Machine-learning estimates, not calculations

Q: What does ML-estimated r²SCAN+rVV10 give for P63/mmc Zr(0001) on P4/mbm Hf3Si2(110)?
A: The work of separation is 3.94 J/m².

Task: estimate the ML-estimated r²SCAN+rVV10 result for P63/m Nb3S4(11-20) on Pm-3m MgAg(100).
Answer: work of separation 1.24 J/m²